According to ML-r2SCAN with HSE06 band edges, B on Ge's site in Sr2GaGeN (P21/m) (in the growth that favours it most) (remark: further charges may be stable) has a formation energy for E$_{F}$ in the middle of the band gap of 3.7 eV.

According to ML-r2SCAN+rVV10, AgFe$_{2}$S$_{4}$ (P$\bar{1}$, no. 2) has a ħω_p of 1.3 eV.

According to ML-r2SCAN+rVV10, Pt3Sn(111) on Sr-ended SrHfO3(101) (orthorhombic perovskite structure) (remark: this method failed a lab check) has a work of interfacial separation per unit area of 1.2 J m-2.

At the ML-DFT-r2SCAN level, melt-quenched amorphous Hf$_{0.09}$As$_{0.04}$Se$_{0.87}$ (remark: a learned potential made the glass) shows a static dielectric constant of 10.